Predictions of a model fitted to DFT for possibly hypothetical materials.

| formula | space group | system | theory | remark | result |
|---|---|---|---|---|---|
| SnScF4 | I4/mcm | - | ML-r2SCAN+U | - | effective mass (holes) 2.78 m₀ |
| ZnBeC | F-43m, #216 | - | ML-G0W0 with spin-orbit coupling | - | predicted energy band gap 1.47 eV |
| V2Ni3S8 | Pbam | at 300 K | ML-DFT-r2SCAN | - | isotopically pure κ_ph 14.8 W/mK |
| Mo2TaO6 | P42nm, #102 | - | ML-DFT-r2SCAN | - | m_e* 3.8 m₀ |
| amorphous arsenic-antimony-tellurium (15 at.% As, 45 at.% Sb and 40 at.% Te) | - | - | ML-r2SCAN+rVV10 | a learned potential made the glass | formation energy E_f 0.06 eV atom⁻¹ |
| CuAu (101)–CaZrO3 (001) (orthorhombic perovskite type) interface | - | - | ML-r2SCAN+rVV10 with HSE06 band edges | - | φ_Bn 2.24 eV |
| MgAs2 | I4122, #98 | O_As defect | ML-DD-RSH-CAM | further charges may be stable | (+/0) donor level above the valence band 0.54 eV |
| Tm4W4O26S4 | P63/m, #176 | - | ML-DFT-HSE06 | 4f levels left out | predicted energy band gap 4.17 eV |
| ML WSSe (S side down) on a Co (0001) electrode | - | - | ML-r2SCAN+rVV10 with HSE06 band edges | this method failed a lab check | φ_Bn 0.58 eV |
| Ba0.5Sr0.5HfO3/LaGa0.25Sc0.75O3 heterojunction grown on BiAl0.25Sc0.75O3(001) | - | - | an ML model of a dielectric-dependent hybrid with spin–orbit coupling | this method failed a lab check | conduction-band edge of LaGa0.25Sc0.75O3 above that of Ba0.5Sr0.5HfO3 0.92 eV |
| RuIn3 (001) on a NaBr (100) substrate | - | - | ML-r2SCAN+rVV10 with HSE06 band edges | - | valence-band edge of RuIn3 above that of NaBr 3.45 eV |
| amorphous scandium-boron-nitrogen (72 at.% Sc, 12 at.% B and 16 at.% N, ρ = 2.525 g/cm³) | - | - | ML-r2SCAN+rVV10 | a learned potential made the glass | tensile modulus 100 GPa |
| Ni2ZrCsAs3(10-1) slab | C2/m, #12 | - | an ML model of the study of adsorption in HSE06 (starting from r2SCAN+rVV10's structures) | - | ΔE_O* (HSE06) 0.34 eV |
| U2V2O11 | C2/m, #12 | - | ML-r2SCAN+U | without LO-TO splitting | highest phonon wavenumber at q = 0 (without LO–TO splitting) 1036 1/cm |
| In0.3125Al0.5625Ga0.125P/AlP heterojunction grown on GaAs(001) | - | - | ML-HSE06 with spin–orbit coupling | this method failed a lab check | valence-band edge of In0.3125Al0.5625Ga0.125P above that of AlP 0.15 eV |
| GeSb2Te4 | R3m | Ni on Ge's site | ML-DFT-HSE06 | further charges may be stable | (0/-) acceptor level above the valence band 0.19 eV |